Learned estimates of DFT results for known or invented materials:

ML-r²SCAN run on orthorhombic Mg2SnGeCl4 (Pmn21, orthorhombic), neutral chlorine-site vacancy, under chlorine-rich conditions finished: formation enthalpy = 3.8 eV
ML-r²SCAN run on monoclinic LaAu3C3 (P2/m, monoclinic), (001) facet finished: electron work function = 4.6 eV
ML-r²SCAN run on amorphous Si54Al28Ta18 oxide (remark: a learned potential made the glass) finished: energy of formation = -3.0 eV/atom
ML-HSE06 + spin-orbit coupling run on Si0.3125Ge0.6875/In0.1875Ga0.8125As heterostructure, strained to Si0.15625Ge0.84375 (001) (remark: this method failed a lab check) finished: CBO (second layer relative to the first layer) = -0.1 eV
ML-r²SCAN run on monoclinic PdCuO2 (C2/m, monoclinic) (remark: without LO-TO splitting) finished: ω_max(Γ) = 619 cm-1
ML-r²SCAN with hybrid band edges run on GaN–amorphous Hf0.7Nb0.3O2.15 interface (remark: a learned potential made the glass; this method failed a lab check) finished: electron tunneling barrier = 1.2 eV
ML-HSE06 + spin-orbit coupling run on Cd0.8125Mg0.1875Se/In0.125Al0.1875Ga0.6875As heterostructure, strained to InP (110) (remark: this method failed a lab check) finished: CBO (second layer relative to the first layer) = 0.0 eV
ML-HSE06 + spin-orbit coupling run on Si0.28125Ge0.71875/Zn0.125Mg0.875S heterostructure, strained to Si0.25Ge0.75 (110) (remark: this method failed a lab check) finished: CBO (second layer relative to the first layer) = 0.4 eV